Task: estimate the ML-r2SCAN and r2SCAN+rVV10 result for BaCa3Bi2O in I4mm.
Answer: electronic permittivity 8.6

Q: What does ML-r²SCAN give for MoO₆Sr₃ in P2₁/c?
A: The electronic permittivity by r2SCAN is 4.25.

Q: What does ML-r²SCAN give for NbSe₂₄Sr₄V₇ in P1?
A: The electronic permittivity is 9.6.

Task: estimate the ML-HSE result for KBa3SiS3 in Pban.
Answer: electronic permittivity 4.93

Task: estimate the ML-r2SCAN+U and HSE06 result for BFMn₂O₃ in Immm.
Answer: electronic permittivity 2.97

Task: estimate the ML-HSE result for Cu2NiF8 in R3.
Answer: electronic permittivity 4.22

Task: estimate the ML-r²SCAN result for In₅RbS₈ in C2/m.
Answer: electronic permittivity 6.24

Q: What does ML-r²SCAN give for Na₃O₁₂U₄ in R3̄?
A: The electronic permittivity is 4.81.

Task: estimate the ML-r2SCAN and PBEsol+U result for Mg₂MnS₂Se₂ in Cm.
Answer: electronic permittivity 11.6

Task: estimate the ML-HSE06, on the structure from r2SCANh result for AgErO₆Ti₂ in Pmn2₁.
Answer: electronic permittivity in HSE06 5.55

Q: What does ML-HSE give for F₄PbSr in P4/mmm?
A: The electronic permittivity is 2.59.

Q: What does ML-HSE give for ordered MnSe₀.₅S₀.₅ in Pmma?
A: The electronic permittivity is 5.47.